ML estimates for possibly hypothetical materials (not calculations)

* SnO2N2 (R-3m): ML-r²SCAN+rVV10 phonon contribution to the Helmholtz free energy (T = 1000 K) -260 meV atom⁻¹
* Ca$_2$CoH$_4$ (I4/mmm): ML-DFT-r2SCAN phonon contribution to the Helmholtz free energy (T = 1000 K) -96 meV atom⁻¹
* Mg$_2$AlCr$_3$S$_8$ (R$\bar{3}$m): ML-DFT-r2SCAN phonon contribution to the Helmholtz free energy (T = 1000 K) -272 meV atom⁻¹
* FrAuBr$_3$ (I4/mmm): ML-r²SCAN+rVV10 phonon contribution to the Helmholtz free energy (T = 1000 K) -600 meV atom⁻¹